Machine-learning estimates, not calculations

Within estimated r²SCAN+rVV10, P-3m1 Ti2O(01-11) on C2/m NbSb2(20-1) is found to have an interfacial work of separation of 2.4 J m⁻².
a film of PdTe2(0001) (P-3m1) on InP(111)A (F-43m) was studied in estimated r²SCAN+rVV10 (remark: this method failed a lab check: work of separation), where its interfacial work of separation equals 0.9 J m⁻².
Pd(001) on Mo2B(101) (CuAl2 structure) was studied in estimated r²SCAN+rVV10 (remark: this method has passed no lab check, and failed one on pairs that react), where its interfacial work of separation equals 4.8 J m⁻².
Ibam SiS2(010) on Pm-3m CsPbCl3(100) was studied in estimated r²SCAN+rVV10, where its interfacial work of separation equals 0.3 J m⁻².
a film of AgAlTe2(101) (I-42d) on InGaSb2(100) (P-4m2) [zincblende (110)] was studied in estimated r²SCAN+rVV10, where its interfacial work of separation equals 0.5 J m⁻².
Within estimated r²SCAN+rVV10, a film of Pd4Se(100) (P-42_1c) on AlP(100) (F-43m) (remark: this method failed a lab check: work of separation) is found to have an interfacial work of separation of 3.7 J m⁻².
Within estimated r²SCAN+rVV10, a film of InVO4(011) (Cmcm) on FeAs2(001) (Pnnm) is found to have an interfacial work of separation of 1.5 J m⁻².
Within estimated r²SCAN+rVV10, CuZn(110) bonded to rhombohedral MoB2-structured MoB2(10−14) (remark: this method has passed no lab check, and failed one on pairs that react) is found to have an interfacial work of separation of 2.9 J m⁻².
Within estimated r²SCAN+rVV10, Fm-3m BaTe(100) on F-43m GaP(110) is found to have an interfacial work of separation of 0.4 J m⁻².
Within estimated r²SCAN+rVV10, a film of Ba2In2O5(100) (Ima2) on RbN3(001) (I4/mcm) is found to have an interfacial work of separation of 1.3 J m⁻².
Im-3m V(100) on Cmcm ZrSi(010) was studied in estimated r²SCAN+rVV10, where its interfacial work of separation equals 3.6 J m⁻².
Within estimated r²SCAN+rVV10, a film of Cr5B3(001) (I4/mcm) on CuCl(100) (F-43m) (remark: this method failed a lab check: work of separation) is found to have an interfacial work of separation of 2.8 J m⁻².
P63/mmc AuSn(0001) on P63/mmc Mg(0001) was studied in estimated r²SCAN+rVV10, where its interfacial work of separation equals 2.2 J m⁻².
a film of Cr2AlC(0001) (P6_3/mmc) on Nb(100) (Im-3m) was studied in estimated r²SCAN+rVV10, where its interfacial work of separation equals 4.6 J m⁻².
a film of Ag2MoO4(111) (Fd-3m) on AgScO2(0001) (R-3m) was studied in estimated r²SCAN+rVV10, where its interfacial work of separation equals 1.1 J m⁻².
Fm-3m Al(100) on Fm-3m BaSe(100) was studied in estimated r²SCAN+rVV10 (remark: this method failed a lab check: work of separation), where its interfacial work of separation equals 0.5 J m⁻².
Within estimated r²SCAN+rVV10, Pnma NiGe(001) on Pcca BiGaO3(001) (remark: this method failed a lab check: work of separation) is found to have an interfacial work of separation of 1 J m⁻².
a film of Au(100) (Fm-3m) on ScRh3(100) (Pm-3m) was studied in estimated r²SCAN+rVV10, where its interfacial work of separation equals 3.5 J m⁻².
Within estimated r²SCAN+rVV10, Fm-3m ZrC(100) on Pnma TiSi(110) is found to have an interfacial work of separation of 1.9 J m⁻².
Within estimated r²SCAN+rVV10, a film of SnSe2(0001) (P-3m1) on Sc2Se3(001) (Fddd) is found to have an interfacial work of separation of 0.3 J m⁻².
Within estimated r²SCAN+rVV10, a film of TmAu(111) (Pm-3m) on LiTl(111) (Pm-3m) is found to have an interfacial work of separation of 2.1 J m⁻².
a film of TaSi2(10-11) (P6_422) on InS(010) (Pnnm) was studied in estimated r²SCAN+rVV10 (remark: this method failed a lab check: work of separation), where its interfacial work of separation equals 1.7 J m⁻².
a film of Mg(10-10) (P6_3/mmc) on La2GeI2(0001) (R-3m) was studied in estimated r²SCAN+rVV10 (remark: this method failed a lab check: work of separation), where its interfacial work of separation equals 0.3 J m⁻².
a film of Tc(0001) (P6_3/mmc) on TaSi2(10-11) (P6_422) was studied in estimated r²SCAN+rVV10, where its interfacial work of separation equals 4.3 J m⁻².